## Cr(110) on LaScO3(100) (orthorhombic perovskite structure)
ML-r²SCAN+rVV10 with HSE06 band edges results
n-type barrier height: 1.4 eV

## Pd(111) on Li-ended LiAlO2(101) (γ-LiAlO2 structure)
ML-r²SCAN+rVV10 with HSE06 band edges results
n-type barrier height: 3.4 eV

## hafnium (0001) in contact with lanthanum phosphate (010)
ML-r²SCAN+rVV10 with HSE06 band edges results
n-type barrier height: 2.6 eV

## potassium (110) in contact with strontium orthotitanate (001)
ML-r²SCAN+rVV10 with HSE06 band edges results
n-type barrier height: 0.2 eV

## molybdenum (110) in contact with yttrium orthoaluminate (100)
ML-r²SCAN+rVV10 with HSE06 band edges results
n-type barrier height: 2.9 eV

## ruthenium aluminide (110) in contact with yttrium tantalate (010)
ML-r²SCAN+rVV10 with HSE06 band edges results
n-type barrier height: 1.2 eV

## bismuth (0001) in contact with Sr-terminated strontium zirconate (101)
ML-r²SCAN+rVV10 with HSE06 band edges results
n-type barrier height: 2.9 eV

## NiAl(110) on LiTaO3(11−20) (lithium niobate structure)
ML-r²SCAN+rVV10 with HSE06 band edges results
n-type barrier height: 1.1 eV

## rhenium (0001) in contact with beryllium oxide (11−20)
ML-r²SCAN+rVV10 with HSE06 band edges results
n-type barrier height: 5.2 eV

## gallium (010) in contact with yttrium orthoaluminate (001)
ML-r²SCAN+rVV10 with HSE06 band edges results
n-type barrier height: 3.3 eV

## iron (110) in contact with calcium molybdate (112)
ML-r²SCAN+rVV10 with HSE06 band edges results
n-type barrier height: 0.6 eV

## cobalt (0001) in contact with calcium titanate (100)
ML-r²SCAN+rVV10 with HSE06 band edges results
n-type barrier height: 0.2 eV

## RuAl(110) on In2O3(11−20) (corundum structure)
ML-r²SCAN+rVV10 with HSE06 band edges results
n-type barrier height: -0.6 eV

## gold (001) in contact with lanthanum indate (001)
ML-r²SCAN+rVV10 with HSE06 band edges results
n-type barrier height: 2.2 eV

## TiN(001) on LiTaO3(10−10) (lithium niobate structure)
ML-r²SCAN+rVV10 with HSE06 band edges results
n-type barrier height: 0.7 eV

## titanium (0001) in contact with Sr-terminated strontium hafnate (010)
ML-r²SCAN+rVV10 with HSE06 band edges results
n-type barrier height: 1.1 eV

## molybdenum (110) in contact with yttrium orthoaluminate (010)
ML-r²SCAN+rVV10 with HSE06 band edges results
n-type barrier height: 3.5 eV

## zinc (0001) in contact with β-gallia-type alumina (100)
ML-r²SCAN+rVV10 with HSE06 band edges results
n-type barrier height: 2.7 eV

## antimony (0001) in contact with magnesium aluminate (001)
ML-r²SCAN+rVV10 with HSE06 band edges results
n-type barrier height: 3.8 eV

## silver (111) in contact with Ca-terminated calcium zirconate (010)
ML-r²SCAN+rVV10 with HSE06 band edges results
n-type barrier height: 2.5 eV

## Cu3Au (111) in contact with zinc fluoride (100)
ML-r²SCAN+rVV10 with HSE06 band edges results
n-type barrier height: 1.5 eV

## Sb(0001) on Li2SiO3(100) (lithium metasilicate structure)
ML-r²SCAN+rVV10 with HSE06 band edges results
n-type barrier height: 4.4 eV

## vanadium (110) in contact with lithium niobate (11−20)
ML-r²SCAN+rVV10 with HSE06 band edges results
n-type barrier height: 0.7 eV

## potassium (110) in contact with lanthanum oxybromide (001)
ML-r²SCAN+rVV10 with HSE06 band edges results
n-type barrier height: 0.3 eV